{"formula": "Y₂Ag₃Ga₂ intermetallic", "sg": "C2/m, no. 12", "xc": "ML-DFT (r2SCAN)", "C12 [GPa]": 64}
{"formula": "Sc4W5O21", "sg": "I4/mmm", "xc": "ML-r2SCAN+U", "C12 [GPa]": 76}
{"formula": "MoGa₄ intermetallic", "sg": "P4₂/m, no. 84", "xc": "ML-DFT (r2SCAN)", "C12 [GPa]": 61}
{"formula": "BaTi5Mn2Si4O18", "sg": "Cc", "xc": "ML-r2SCAN+U", "C12 [GPa]": 101}
{"formula": "Zr₃CuPt₂Br₃ (zirconium copper platinum bromide)", "sg": "P6̄2m, no. 189", "xc": "ML-DFT (r2SCAN)", "C12 [GPa]": 41}
{"formula": "TiZrCo₄ intermetallic", "sg": "F4̄3m, no. 216", "xc": "ML-DFT (r2SCAN)", "C12 [GPa]": 131}
{"formula": "V₃Sc₂Zn intermetallic", "sg": "P4/mmm, no. 123", "xc": "ML-DFT (r2SCAN)", "C12 [GPa]": 54}
{"formula": "TiPt₂Al₈ intermetallic", "sg": "Immm, no. 71", "xc": "ML-DFT (r2SCAN)", "C12 [GPa]": 79}
{"formula": "Br₂C₁₄Cl₁₈In₂N₂", "sg": "P1̄, no. 2", "xc": "ML-r2SCAN+rVV10", "C12 [GPa]": 7}
{"formula": "CaYAu₂Ga₂ intermetallic", "sg": "P3̄m1, no. 164", "xc": "ML-DFT (r2SCAN)", "C12 [GPa]": 73}
{"formula": "Ca₂PdScO₆ (calcium palladium scandium oxide)", "sg": "P2₁/c, no. 14", "xc": "ML-DFT (r2SCAN)", "C12 [GPa]": 128}
{"formula": "Sb₂Si₃Ti₃Zn", "sg": "P6̄2m, no. 189", "xc": "ML-DFT (r2SCAN)", "C12 [GPa]": 74}
{"formula": "La₂Al₄Co₃ intermetallic", "sg": "P4/nmm, no. 129", "xc": "ML-DFT (r2SCAN)", "C12 [GPa]": 46}
{"formula": "Hf2Li", "sg": "I4/mmm", "xc": "ML-DFT (r2SCAN)", "C12 [GPa]": 23}
{"formula": "Sc3AuAl3Ge2", "sg": "P-62m", "xc": "ML-DFT (r2SCAN)", "C12 [GPa]": 77}
{"formula": "V4P6W2O29", "sg": "I4", "xc": "ML-r2SCAN+U", "C12 [GPa]": 41}